ML estimates for known or invented materials

At the ML-r²SCAN+U level, a neutral O vacancy in FeBTiO5 in Cmc21 (O-rich) shows a defect formation energy of 3.57 eV.
According to ML-r²SCAN, a neutral missing Ti atom (v_Ti) in TiHf7O16 in P1, no. 1 (Ti-rich regime) has a defect formation energy of 14.39 eV.
According to ML-r²SCAN+rVV10, a neutral missing O atom (v_O) in Pb3SrO4 in P-3m1, no. 164 (O-rich regime) has a defect formation energy of 3.61 eV.
At the ML-r²SCAN level, a neutral missing Li atom (v_Li) in Ag16Sr2Li in R3m, no. 160 (Li-rich regime) shows a defect formation energy of 1.09 eV.
At the ML-r²SCAN level, a neutral missing N atom (v_N) in Ru3Sr8N8 in C2/m, no. 12 (N-rich regime) shows a defect formation energy of 1.55 eV.
According to ML-r²SCAN+rVV10, a neutral missing O atom (v_O) in SnBe4BaO7 in P6_3mc, no. 186 (O-rich regime) has a defect formation energy of 5.82 eV.
According to ML-r²SCAN+rVV10, a neutral missing S atom (v_S) in Sc2MnBaS5 in Amm2, no. 38 (S-rich regime) has a defect formation energy of 3.49 eV.
At the ML-LDA level, a neutral missing La atom (v_La) in CoLaC in P4_2/mmc, no. 131 (La-rich regime) shows a defect formation energy of 4.26 eV.
According to ML-r²SCAN+rVV10, a neutral Se vacancy in Ba2YInSe5 in Cmc21 (Se-rich) has a defect formation energy of 2.38 eV.
According to ML-r²SCAN, a neutral missing O atom (v_O) in CrPdCa2O6 in P6_3/mmc, no. 194 (O-rich regime) has a defect formation energy of 1.79 eV.
According to ML-r²SCAN, a neutral Sn vacancy in Sr8Sn2Ge in R-3 (Sn-rich) has a defect formation energy of 3.12 eV.
At the ML-r²SCAN level, a neutral Al vacancy in Nb3Al in Pm-3n (Al-rich) shows a defect formation energy of 3.76 eV.
According to ML-r²SCAN+rVV10, a neutral missing C atom (Va_C) in C22H24N4VO8 in P-1, no. 2 (C-rich regime) has a defect formation energy of 0.29 eV.
According to ML-r²SCAN, a neutral missing Ni atom (v_Ni) in WPd17Ni3In6 in Pnma, no. 62 (Ni-rich regime) has a defect formation energy of 0.74 eV.
According to ML-r²SCAN, a neutral missing Si atom (v_Si) in Fe2Ca3Si3O12 in Ia-3d, no. 230 (Si-rich regime) has a defect formation energy of 12.97 eV.
At the ML-r²SCAN level, a neutral missing Ca atom (v_Ca) in Au2Zr6Ca10O23 in P2_1/m, no. 11 (Ca-rich regime) shows a defect formation energy of 6.27 eV.
According to ML-r²SCAN, a neutral missing Ni atom (v_Ni) in ZnNiO3 in Pm-3m, no. 221 (Ni-rich regime) has a defect formation energy of 4.00 eV.
At the ML-r²SCAN+rVV10 level, a neutral missing Cu atom (v_Cu) in CuErSrS3 in Cmcm, no. 63 (Cu-rich regime) shows a defect formation energy of 0.87 eV.
According to ML-r²SCAN+rVV10, a neutral missing Ca atom (v_Ca) in HfCa3O5 in Pbca, no. 61 (Ca-rich regime) has a defect formation energy of 8.82 eV.
According to ML-r²SCAN, a neutral missing O atom (v_O) in YNd3O6 in R-3, no. 148 (O-rich regime) has a defect formation energy of 6.84 eV.
At the ML-r²SCAN level, a neutral missing Ac atom (v_Ac) in MoAcO4Br in C2/m, no. 12 (Ac-rich regime) shows a defect formation energy of 12.55 eV.
At the ML-r²SCAN level, a neutral missing Co atom (v_Co) in Co4Hf3U in R-3m, no. 166 (Co-rich regime) shows a defect formation energy of 1.48 eV.
At the ML-r²SCAN level, a neutral Zr vacancy in Zr6Rh7Fe16 in Fm-3m (Zr-rich) shows a defect formation energy of 3.67 eV.
According to ML-r²SCAN, a neutral missing Mg atom (v_Mg) in Bi2Mg2Ba in P-3m1, no. 164 (Mg-rich regime) has a defect formation energy of 2.42 eV.